Estimated by a model fitted to DFT

Q: What does ML-estimated r2SCAN+rVV10 give for Im-3m Ra(110) on top of Fd-3m LuRh2(110)?
A: The work of separation is 2.1 J/m².

Q: What does ML-estimated r2SCAN+rVV10 give for P42/mnm IrO2(110) on top of I4/mcm KN3(001) (remark: this method failed a lab check: work of separation)?
A: The work of separation is 1.45 J/m².

Q: What does ML-estimated r2SCAN+rVV10 give for V(110) on B-terminated CuAl2-structured W2B(001) (remark: this method has passed no lab check, and failed one on pairs that react)?
A: The work of separation is 5.73 J/m².

Q: What does ML-estimated r2SCAN+rVV10 give for Cmcm BaZnOS(011) on top of R-3m NaYS2(0001)?
A: The work of separation is 1.08 J/m².

Q: What does ML-estimated r2SCAN+rVV10 give for P63/mmc Hf(10-11) on top of P63/mmc Ti2GaN(0001)?
A: The work of separation is 4.15 J/m².

Task: estimate the ML-estimated r2SCAN+rVV10 result for I4/mmm In(110) on top of Cmcm La3TaO7(100) (remark: this method failed a lab check: work of separation).
Answer: work of separation 0.92 J/m²

Task: estimate the ML-estimated r2SCAN+rVV10 result for Fm-3m NdTe(100) on top of Pm-3m TiRe(110).
Answer: work of separation 2.49 J/m²

Q: What does ML-estimated r2SCAN+rVV10 give for Fm-3m PbF2(111) on top of F-43m AlAs(111)B?
A: The work of separation is 0.96 J/m².

Task: estimate the ML-estimated r2SCAN+rVV10 result for Pnnm NiSb2(010) on top of I4/mmm Ca2ZnN2(001) (remark: this method failed a lab check: work of separation).
Answer: work of separation 0.72 J/m²

Task: estimate the ML-estimated r2SCAN+rVV10 result for Rh(111) on Co-ended CoSi(111) (FeSi structure) (remark: this method has passed no lab check, and failed one on pairs that react).
Answer: work of separation 4.25 J/m²

Task: estimate the ML-estimated r2SCAN+rVV10 result for Pd(001) on FeB-structured TiSi(001) (remark: this method has passed no lab check, and failed one on pairs that react).
Answer: work of separation 4.18 J/m²

Q: What does ML-estimated r2SCAN+rVV10 give for Pm-3m LuPd(111) on top of Fd-3m Ge(111) (remark: this method failed a lab check: work of separation)?
A: The work of separation is 2.34 J/m².

Task: estimate the ML-estimated r2SCAN+rVV10 result for Pm-3m TiRe(110) on top of Pmc21 AlGaN2(010) [wurtzite (10-10)] (remark: this method failed a lab check: work of separation).
Answer: work of separation 3.2 J/m²

Q: What does ML-estimated r2SCAN+rVV10 give for R-3m RbHoS2(0001) on top of P63/mmc Sc2O2S(0001)?
A: The work of separation is 0.21 J/m².

Task: estimate the ML-estimated r2SCAN+rVV10 result for Pm-3m HfRu(110) on top of P63/mmc Ti2InN(0001).
Answer: work of separation 4.85 J/m²

Task: estimate the ML-estimated r2SCAN+rVV10 result for P6/mmm ScB2(11-20) on top of P4/mbm Ta3B2(110).
Answer: work of separation 4.71 J/m²

Q: What does ML-estimated r2SCAN+rVV10 give for Fm-3m LaTe(100) on Pm-3m YZn(110)?
A: The work of separation is 1.25 J/m².

Task: estimate the ML-estimated r2SCAN+rVV10 result for Pmmn Cu3Al(001) on top of P63/mmc Ti2GaC(0001).
Answer: work of separation 4.14 J/m²

Task: estimate the ML-estimated r2SCAN+rVV10 result for P63/mmc Hf(10-10) on top of P4/mbm Ta3B2(100).
Answer: work of separation 4.56 J/m²

Task: estimate the ML-estimated r2SCAN+rVV10 result for Os(0001) on PbO(001) (litharge structure) (remark: this method failed a lab check: a work of adhesion's change between two substrates).
Answer: work of separation 1.07 J/m²

Q: What does ML-estimated r2SCAN+rVV10 give for Fm-3m Ir(100) on top of P4/nmm LaOCl(001) (remark: this method failed a lab check: work of separation)?
A: The work of separation is 0.68 J/m².

Task: estimate the ML-estimated r2SCAN+rVV10 result for P213 RhSi(110) on top of P213 PtAl(100).
Answer: work of separation 2.71 J/m²

Q: What does ML-estimated r2SCAN+rVV10 give for I4/mcm Nb5Ge3(110) on top of P63mc CdBr2(0001) (remark: this method failed a lab check: work of separation)?
A: The work of separation is 0.66 J/m².

Task: estimate the ML-estimated r2SCAN+rVV10 result for P-3m1 Sb2Te(0001) on R-3m RbTmO2(10-14) (remark: this method failed a lab check: work of separation).
Answer: work of separation 0.34 J/m²